Crystal & Space group & Case & Method & Result \\
\hline
CaN$_2$I$_2$ & C2/m, #12 & - & ML-r²SCAN with spin–orbit coupling & band gap E$_g$ including spin-orbit coupling (r2SCAN) 4.24 eV \\
tetragonal AgGaS$_2$(101) with a cubic TaIr$_3$(100) overlayer & - & - & ML-r²SCAN+rVV10 & interface dipole (ID) 0.03 eV \\
Pd$_2$InO$_4$ & I4$_1$/a, #88 & neutral vacant O site & ML-r²SCAN & vacancy-induced change in total magnetic moment 0.001 Bohr magnetons \\
Mg$_2$In$_2$GeAs$_2$S$_9$ & P2$_1$, #4 & - & ML-r²SCANh, of the electrons alone, at long wavelengths & birefringence 0.162 \\